# Values estimated by a neural network (not simulated directly)

compound & symmetry & system & theory & remark & result \\
\hline
Nd6UO12 (neodymium uranium oxide) & No. 148 & (0001) face & ML-DFT (r2SCAN) & 4f levels left out & ionization potential (IP) 5.7 eV \\
β-(Al0.625Ga0.375)2O3/β-(Al0.375Ga0.625)2O3 heterojunction grown on β-In0.25Ga1.75O3(001) & - & - & an ML model of a dielectric-dependent hybrid + spin-orbit coupling & this method failed a lab check & CBO (β-Al0.75Ga1.25O3 relative to β-Al1.25Ga0.75O3) -0.5 eV \\
cubic GaSb (100) on top of cubic CaF2 (110), fit 2 & - & - & ML-r²SCAN+rVV10 & this method failed a lab check & ideal work of separation 0.4 J m-2 \\
amorphous Ti63Sc29La8 oxide & - & - & ML-r²SCAN+rVV10 & a learned potential made the glass & Young's modulus of elasticity 123 GPa \\